Surrogate-model predictions

anti-Ruddlesden-Popper Ca4P2O (001)/hexagonal GdInO3 (10-10) by surrogate r²SCAN+rVV10 => work per unit area to separate the interface into two free surfaces 2 J m⁻²
Pm-3m RuAl(110) on F-43m CdSe(110) by surrogate r²SCAN+rVV10 (remark: this method failed a lab check: work of separation) => work per unit area to separate the interface into two free surfaces 1.8 J m⁻²
cubic Ir (100)/cubic LaNi2 (100) by surrogate r²SCAN+rVV10 => work per unit area to separate the interface into two free surfaces 4.5 J m⁻²
Fm-3m Yb(110) on P4/mbm Hf3Ge2(100) by surrogate r²SCAN+rVV10 => work per unit area to separate the interface into two free surfaces 2.1 J m⁻²
trigonal Ag2F (01-11)/cubic InP (110) by surrogate r²SCAN+rVV10 (remark: this method failed a lab check: work of separation) => work per unit area to separate the interface into two free surfaces 1.1 J m⁻²
body-centered tetragonal In (101)/rhombohedral La4Ti3O12 (0001) by surrogate r²SCAN+rVV10 (remark: this method failed a lab check: work of separation) => work per unit area to separate the interface into two free surfaces 0.7 J m⁻²
P63mc InN(11-20) on Pm-3m PbTiO3(110) by surrogate r²SCAN+rVV10 => work per unit area to separate the interface into two free surfaces 1.4 J m⁻²
orthorhombic HfSi (001)/cubic CoSi2 (110) by surrogate r²SCAN+rVV10 => work per unit area to separate the interface into two free surfaces 2.8 J m⁻²
orthorhombic Cr3C2 (001)/perovskite GdScO3 (100) by surrogate r²SCAN+rVV10 (remark: this method failed a lab check: work of separation) => work per unit area to separate the interface into two free surfaces 2.3 J m⁻²
Pnnm CrB4(001) on Fm-3m Na2S(111) by surrogate r²SCAN+rVV10 (remark: this method failed a lab check: work of separation) => work per unit area to separate the interface into two free surfaces 0.7 J m⁻²
hexagonal Sc5Si3 (10-10)/cubic NaCl (110) by surrogate r²SCAN+rVV10 (remark: this method failed a lab check: work of separation) => work per unit area to separate the interface into two free surfaces 0.8 J m⁻²
fcc Al (111)/orthorhombic Ag3PS4 (010) by surrogate r²SCAN+rVV10 (remark: this method failed a lab check: work of separation) => work per unit area to separate the interface into two free surfaces 0.9 J m⁻²
cubic TaC (100)/pyrite-type PdSb2 (110) by surrogate r²SCAN+rVV10 => work per unit area to separate the interface into two free surfaces 1.5 J m⁻²
cubic Ar (110)/trigonal Li2CeP2 (0001) by surrogate r²SCAN+rVV10 => work per unit area to separate the interface into two free surfaces 0.1 J m⁻²
fluorite-type NiSi2 (111)/fcc Al (111) by surrogate r²SCAN+rVV10 => work per unit area to separate the interface into two free surfaces 1.8 J m⁻²
hexagonal Ru (10-10)/rhombohedral LaCuO2 (11-20) by surrogate r²SCAN+rVV10 (remark: this method failed a lab check: work of separation) => work per unit area to separate the interface into two free surfaces 1.6 J m⁻²
CsCl-type SmRh (110)/α-V3S (101) by surrogate r²SCAN+rVV10 => work per unit area to separate the interface into two free surfaces 3 J m⁻²
rhombohedral BaNiF6 (11-20)/rhombohedral RbSmS2 (0001) by surrogate r²SCAN+rVV10 => work per unit area to separate the interface into two free surfaces 0.6 J m⁻²
α2-Ti3Al (20-21)/palmierite-type Ba3V2O8 (01-15) by surrogate r²SCAN+rVV10 (remark: this method failed a lab check: work of separation) => work per unit area to separate the interface into two free surfaces 2.1 J m⁻²
P4/mmm MnIr(110) on Fm-3m Rh(111) by surrogate r²SCAN+rVV10 => work per unit area to separate the interface into two free surfaces 5.1 J m⁻²
cubic SrTl (110)/L12 NbIr3 (110) by surrogate r²SCAN+rVV10 => work per unit area to separate the interface into two free surfaces 3.4 J m⁻²
orthorhombic RuB2 (001)/cubic Li3Sb (100) by surrogate r²SCAN+rVV10 (remark: this method failed a lab check: work of separation) => work per unit area to separate the interface into two free surfaces 2.4 J m⁻²
Fm-3m ZrC(100) on I41/amd HfSiO4(110) by surrogate r²SCAN+rVV10 (remark: this method failed a lab check: work of separation) => work per unit area to separate the interface into two free surfaces 0.7 J m⁻²
monoclinic HfS3 (001)/trigonal SiO2 (01-11) by surrogate r²SCAN+rVV10 => work per unit area to separate the interface into two free surfaces 0.2 J m⁻²